At the ML-r2SCAN+U level, Ba3Cr(AlO3)3 (R-3) shows a volume of 14.4 Å³/atom.